# Neural-network predictions for materials that may not exist

1. Hf₆Tc₄B₉Mo₂ [C2/m]: ML-r²SCAN modulus of elasticity in shear 171 GPa
2. LaScO₃(100) (orthorhombic perovskite type) covered by TiAl(101): ML-r2SCAN+rVV10 with HSE06 band edges n-SBH 1.50 eV
3. a-Sn₀.₇₁Ga₀.₂₅Ge₀.₀₄O₁.₈₈: ML-r2SCAN+rVV10 (remark: a learned potential made the glass) formation energy -1.79 eV atom⁻¹
4. CdS0.5Se0.5/Al0.5Ga0.5Sb on InP(110): ML-HSE06 + spin-orbit coupling (remark: this method failed a lab check) E_v(CdS₀.₅Se₀.₅) - E_v(Al₀.₅Ga₀.₅Sb) -1.76 eV
5. ZrMnO3 [R3m]: ML-r²SCAN modulus of elasticity in shear 64 GPa
6. BaSe(100) deposited on In₂Ge₂O₇(110): ML-r2SCAN+rVV10 with HSE06 band edges E_v(BaSe) - E_v(In₂Ge₂O₇) 2.58 eV
7. In₄SrSe₇ [Pc]: ML-HSEsol total (electronic + ionic) dielectric constant 12.2
8. AlMn₆Ge [Pm-3]: ML-r²SCAN free-carrier plasma frequency 2.44 eV
9. RhPuRb₄F₁₂ [Immm]: ML-r²SCAN CBM effective mass 29 mₑ
10. OsSb₂(110) deposited on AlNbO₄(20-1), coincidence cell 2: ML-r2SCAN+rVV10 with HSE06 band edges E_v(OsSb₂) - E_v(AlNbO₄) 2.01 eV
11. Ca₀.₅Sr₀.₅HfO₃/Y₀.₅La₀.₅AlO₃, pseudomorphic on LaAlO₃(001): an ML model of a dielectric-dependent hybrid + spin-orbit coupling (remark: this method failed a lab check) E_v(Sr₀.₅Ca₀.₅HfO₃) - E_v(La₀.₅Y₀.₅AlO₃) -0.16 eV
12. GaSb₀.₂₅As₀.₇₅/AlSb₀.₂₅As₀.₇₅, pseudomorphic on InP(001): ML-HSE06 + spin-orbit coupling (remark: this method failed a lab check) E_v(GaAs₀.₇₅Sb₀.₂₅) - E_v(AlAs₀.₇₅Sb₀.₂₅) 0.51 eV